{"formula": "P-4m2 AlInP2 (112) [zincblende (110)] on top of C2/m As2Te3 (100)", "xc": "ML-r2SCAN+rVV10 with HSE06 band edges", "valence band offset Ev(AlInP2) − Ev(As2Te3) [eV]": -0.4}
{"formula": "F-43m CdTe (111)B on top of Fm-3m Rb2PtCl6 (111)", "xc": "ML-r2SCAN+rVV10 with HSE06 band edges", "valence band offset Ev(CdTe) − Ev(Rb2PtCl6) [eV]": 2.4}
{"formula": "Cmcm CsCuO (010) on top of P3_121 Te (10-10)", "xc": "ML-r2SCAN+rVV10 with HSE06 band edges", "valence band offset Ev(CsCuO) − Ev(Te) [eV]": -0.1}
{"formula": "P2/c MgWO4 (110) on top of F-43m SiGe (110)", "xc": "ML-r2SCAN+rVV10 with HSE06 band edges", "valence band offset Ev(MgWO4) − Ev(SiGe) [eV]": -4.3}
{"formula": "Pm-3m BaSnO3 (100) on top of P4_2/ncm AuI (001)", "xc": "ML-r2SCAN+rVV10 with HSE06 band edges", "valence band offset Ev(BaSnO3) − Ev(AuI) [eV]": -1.1}
{"formula": "F-43m BeS (100) on top of P6_3/mmc BaAgP (10-10), fit 2", "xc": "ML-r2SCAN+rVV10 with HSE06 band edges", "valence band offset Ev(BeS) − Ev(BaAgP) [eV]": -2.4}
{"formula": "I4_1/amd NbBO4 (110) on top of Cc Cu2SiSe3 (010), fit 2", "xc": "ML-r2SCAN+rVV10 with HSE06 band edges", "valence band offset Ev(NbBO4) − Ev(Cu2SiSe3) [eV]": -3.4}
{"formula": "C2/c LaNbO4 (110) on top of P3_221 SiO2 (01-11)", "xc": "ML-r2SCAN+rVV10 with HSE06 band edges", "valence band offset Ev(LaNbO4) − Ev(SiO2) [eV]": 1.3}
{"formula": "F-43m BAs (111)B on top of Cmcm Nb3N5 (001), fit 2", "xc": "ML-r2SCAN+rVV10 with HSE06 band edges", "valence band offset Ev(BAs) − Ev(Nb3N5) [eV]": 1.9}
{"formula": "I4_1/amd ZrSiO4 (110) on top of P6_3mc BeO (10-10)", "xc": "ML-r2SCAN+rVV10 with HSE06 band edges", "valence band offset Ev(ZrSiO4) − Ev(BeO) [eV]": -1.0}
{"formula": "Pnma Sr3SiO (001) on top of P2_13 RuSi (110)", "xc": "ML-r2SCAN+rVV10 with HSE06 band edges", "valence band offset Ev(Sr3SiO) − Ev(RuSi) [eV]": 0.2}
{"formula": "Fm-3m NaCl (110) on top of Fm-3m GeTe (100), fit 2", "xc": "ML-r2SCAN+rVV10 with HSE06 band edges", "valence band offset Ev(NaCl) − Ev(GeTe) [eV]": -3.7}
{"formula": "Fd-3m CoAl2O4 (100) on top of Pnma Sb2S3 (100)", "xc": "ML-r2SCAN+rVV10 with HSE06 band edges", "valence band offset Ev(CoAl2O4) − Ev(Sb2S3) [eV]": -1.1}
{"formula": "Fm-3m KCl (100) on top of P4/nmm LaOF (001)", "xc": "ML-r2SCAN+rVV10 with HSE06 band edges", "valence band offset Ev(KCl) − Ev(LaOF) [eV]": -1.4}
{"formula": "R-3m LaSb5O12(10-14) on Pnma CaZrO3(001)", "xc": "ML-r2SCAN+rVV10 with HSE06 band edges", "valence band offset Ev(LaSb5O12) − Ev(CaZrO3) [eV]": -0.3}
{"formula": "Pnma Ca2Si (100) on top of Fm-3m CaS (100)", "xc": "ML-r2SCAN+rVV10 with HSE06 band edges", "valence band offset Ev(Ca2Si) − Ev(CaS) [eV]": 2.8}
{"formula": "Fm-3m BaTe (100) on top of P-3m1 CaO2H2 (0001)", "xc": "ML-r2SCAN+rVV10 with HSE06 band edges", "valence band offset Ev(BaTe) − Ev(CaO2H2) [eV]": 2.8}
{"formula": "F-43m GaN (110) on top of F-43m InP (110)", "xc": "ML-r2SCAN+rVV10 with HSE06 band edges", "valence band offset Ev(GaN) − Ev(InP) [eV]": -1.1}
{"formula": "P6_3/mmc MgMoN2 (0001) on top of P-3c1 Mg4Ta2O9 (0001)", "xc": "ML-r2SCAN+rVV10 with HSE06 band edges", "valence band offset Ev(MgMoN2) − Ev(Mg4Ta2O9) [eV]": 5.3}
{"formula": "Fd-3m MgAl2O4 (111) on top of Cmc2_1 Zn2PN3 (100)", "xc": "ML-r2SCAN+rVV10 with HSE06 band edges", "valence band offset Ev(MgAl2O4) − Ev(Zn2PN3) [eV]": -1.3}
{"formula": "P4_12_12 MgAs4 (103) on top of R-3c In2O3 (01-12), fit 2", "xc": "ML-r2SCAN+rVV10 with HSE06 band edges", "valence band offset Ev(MgAs4) − Ev(In2O3) [eV]": 2.5}
{"formula": "P42/mnm MnF2(110) on I4/mmm Sr4As2O(001), fit 2", "xc": "ML-r2SCAN+rVV10 with HSE06 band edges", "valence band offset Ev(MnF2) − Ev(Sr4As2O) [eV]": -2.6}
{"formula": "Pnnm FeAs2 (101) on top of I4_1/a HfGeO4 (103)", "xc": "ML-r2SCAN+rVV10 with HSE06 band edges", "valence band offset Ev(FeAs2) − Ev(HfGeO4) [eV]": 2.8}
{"formula": "Ibam SiS2 (010) on top of Fd-3m Si (111)", "xc": "ML-r2SCAN+rVV10 with HSE06 band edges", "valence band offset Ev(SiS2) − Ev(Si) [eV]": -2.0}